ML estimates for known or invented materials (not simulated directly).

an ML model of a learned potential gives non-crystalline Ga–As (66 at.% Ga and 34 at.% As) a mass density of 4.80 g/cc.

an ML model of a learned potential predicts that amorphous As12Ga17S71 has a mass density of 2.77 g/cc.

an ML model of a learned potential predicts that SiLaTiOx glass (Si:La:Ti = 66:25:9) has a mass density of 3.39 g/cc.

an ML model of a learned potential predicts that Sc-Si-O-N glass (cation ratio Sc:Si = 61:39, N/(N+O) = 0.11) has a mass density of 3.30 g/cc.

an ML model of a learned potential gives Ge–As–Se glass (40 at.% Ge, 25 at.% As and 35 at.% Se) a mass density of 4.67 g/cc.

an ML model of a learned potential gives Ga–As–Se–S glass (15 at.% Ga, 19 at.% As, 12 at.% Se and 54 at.% S) a mass density of 3.26 g/cc.

an ML model of a learned potential predicts that Ga–Ge–As–Te–Se glass (25 at.% Ga, 12 at.% Ge, 16 at.% As, 14 at.% Te and 33 at.% Se) has a mass density of 4.77 g/cc.

an ML model of a learned potential predicts that Si–Sb–Se glass (9 at.% Si, 36 at.% Sb and 55 at.% Se) has a mass density of 4.74 g/cc.

an ML model of a learned potential predicts that As–Sb–Se glass (6 at.% As, 43 at.% Sb and 51 at.% Se) has a mass density of 5.24 g/cc.

an ML model of a learned potential predicts that amorphous Ge32Si18Te50 has a mass density of 4.80 g/cc.

an ML model of a learned potential gives amorphous As31S69 a mass density of 2.74 g/cc.

an ML model of a learned potential predicts that amorphous As46Si16Se24Te14 has a mass density of 4.11 g/cc.

an ML model of a learned potential gives Ge–Si–Te–Se glass (40 at.% Ge, 8 at.% Si, 33 at.% Te and 19 at.% Se) a mass density of 4.82 g/cc.

an ML model of a learned potential gives AlSiScOx glass (Al:Si:Sc = 62:26:12) a mass density of 2.81 g/cc.

an ML model of a learned potential predicts that phosphorus tantalum oxide glass (P0.85Ta0.15O2.5) has a mass density of 3.35 g/cc.

an ML model of a learned potential gives germanium yttrium oxide glass (Y/(Ge+Y) = 0.15) a mass density of 3.62 g/cc.

an ML model of a learned potential gives Ga–Si–As–S glass (8 at.% Ga, 29 at.% Si, 30 at.% As and 33 at.% S) a mass density of 3.08 g/cc.

an ML model of a learned potential gives Ga–Ge–Te glass (8 at.% Ga, 7 at.% Ge and 85 at.% Te) a mass density of 5.55 g/cc.

an ML model of a learned potential gives TaMgSiOx glass (Ta:Mg:Si = 49:33:18) a mass density of 5.47 g/cc.

an ML model of a learned potential gives Ga–Si–S glass (14 at.% Ga, 32 at.% Si and 54 at.% S) a mass density of 2.31 g/cc.

an ML model of a learned potential gives MgScTaOx glass (Mg:Sc:Ta = 71:17:12) a mass density of 4.22 g/cc.

an ML model of a learned potential predicts that amorphous Y45As40Ti7Al8 oxynitride with 20% N has a mass density of 4.62 g/cc.

an ML model of a learned potential predicts that amorphous Si69Mg31 oxynitride with 36% N has a mass density of 2.72 g/cc.

an ML model of a learned potential gives amorphous S59Sr36Ta5 oxide a mass density of 3.75 g/cc.